compound  symmetry  method  result
Na4EuNb4Ga2O15  Amm2, no. 38  ML-r2SCAN meta-GGA  cohesive energy Ec 5.73 eV per atom
FrZnF3  Pm-3m, no. 221  ML-HSE06 hybrid DFT  double refraction 0.000